Machine-learning estimates, not calculations

1. Pt2Ge(10-10) (P-62m)/KCl(100) (Fm-3m): ML-predicted r2SCAN+rVV10 (remark: this method failed a lab check: work of separation) work of separation 0.35 J/m^2
2. Bi(01-12) (R-3m)/MoO2(010) (P2_1/c): ML-predicted r2SCAN+rVV10 work of separation 0.47 J/m^2
3. Cs2SnCl6(100) (Fm-3m)/SrO2(001) (I4/mmm): ML-predicted r2SCAN+rVV10 work of separation 0.19 J/m^2
4. YB6(111)/Sr(111) interface: ML-predicted r2SCAN+rVV10 (remark: this method has passed no lab check, and failed one on pairs that react) work of separation 1.32 J/m^2
5. NbIr3(110) (Pm-3m)/BaB2Se6(001) (Cmce): ML-predicted r2SCAN+rVV10 (remark: this method failed a lab check: work of separation) work of separation 2.1 J/m^2
6. I4/mcm Mo2B(001) on I4/mmm Mn3Ga(001): ML-predicted r2SCAN+rVV10 work of separation 5.13 J/m^2
7. W2C(010) (Pbcn)/IrO2(101) (P4_2/mnm): ML-predicted r2SCAN+rVV10 work of separation 4.45 J/m^2
8. P3121 GeO2(10-11) on Fm-3m NaCl(110): ML-predicted r2SCAN+rVV10 work of separation 0.69 J/m^2
9. P4/mbm Hf3Ge2(100) on Pm-3m CuAu3(110): ML-predicted r2SCAN+rVV10 work of separation 3.61 J/m^2
10. Pt2B(0001) (P6_3/mmc)/WN(10-12) (P-6m2): ML-predicted r2SCAN+rVV10 work of separation 4.38 J/m^2
11. LuS(100) (Fm-3m)/Ti2AlC(0001) (P6_3/mmc): ML-predicted r2SCAN+rVV10 work of separation 2.47 J/m^2
12. TmTl(111) (Pm-3m)/Pd(100) (Fm-3m): ML-predicted r2SCAN+rVV10 work of separation 3.86 J/m^2